Properties predicted by machine learning for real and hypothetical materials (not calculations).

Within ML-r²SCAN with HSE06 band edges, a vacant F site in In$_{3}$O$_{4}$F [P2$_{1}$/c] (remark: further charges may be stable) is found to have a (0/−) acceptor level above the valence band of 2.94 eV.
Within ML-r²SCAN with HSE06 band edges, C at the O position in Mg$_{3}$ZnO$_{4}$ [P$\bar{4}$3m] (remark: further charges may be stable) is found to have a (0/−) acceptor level above the valence band of 3.66 eV.
Al at the Si position in GeSiO$_{4}$ [P3$_{1}$21] was studied in ML-DD-RSH-CAM (remark: further charges may be stable), where its (0/−) acceptor level above the valence band equals 3.57 eV.
N at the Ge position in Bi$_{2}$GeTe$_{4}$ [R$\bar{3}$m] was studied in ML-HSE06 hybrid DFT (remark: further charges may be stable), where its (0/−) acceptor level above the valence band equals 0.15 eV.
Within ML-r²SCAN with HSE06 band edges, Mg at the Ga position in GaAsO$_{4}$ [I$\bar{4}$] (remark: further charges may be stable) is found to have a (0/−) acceptor level above the valence band of 2.24 eV.
A vacant Y site in YMgPO [R$\bar{3}$m] was studied in ML-r²SCAN with HSE06 band edges (remark: further charges may be stable), where its (0/−) acceptor level above the valence band equals 0.25 eV.
N on O's site in YNbO4 [C2/c] was studied in ML-HSE06 hybrid DFT (remark: further charges may be stable), where its (0/−) acceptor level above the valence band equals 1.86 eV.
Ir on Se's site in BrGeSe3 [P-31m] was studied in ML-HSE06 hybrid DFT (remark: further charges may be stable), where its (0/−) acceptor level above the valence band equals 1.00 eV.